Estimates, from a fitted model

Table. ML-estimated band-gap energy [eV].
dichlorine trioxide (Fdd2, orthorhombic): 3.80
MnPb2Se4: 0.50
KBaCO3F: 6.29
Lu0.34Yb0.66VO4 (I4_1/amd, tetragonal): 3.67
Cr3Ag2SnS8: 1.04
EuCuSbSe3: 1.25
Ba6Al10S21: 4.76
Mn2Na6C3S13: 2.93
SnInCsS4: 2.77
Lu0.14Yb0.86VO4: 3.75
Rb2CeAs2O8: 2.71
Hg3Bi2Se2Cl8: 3.09
Dy0.9Sm0.1VO4: 3.66
EuRu0.1Mo0.9O3: 0.61
Sn0.9Sc0.1O2 (P42/mnm): 4.02
Tb3Mg0.5SiSe0.3S6.7: 2.63
NiFe6Ga2Cd3O16: 1.92
InCuSe0.92S1.08: 1.22
Nb2K3PSe11: 1.58
GeC: 2.58
BaSiLi2Se4: 3.21
Gd0.8Eu0.2H3O3: 5.10
Ba3Ho2As4S16: 2.48
W2N2O: 0.87
CdHg3Te2Pb3O12: 2.78
EuIBr0.99O0.01: 3.04
Tb4Ti0.6Si0.4Se4O4: 0.78
SrCdSnSe4: 2.08
Re6CCl14: 2.49
K0.9O10Rb1.1Ti3Y2: 3.39
VKRb2Se4: 1.81
W2NbKO7: 1.15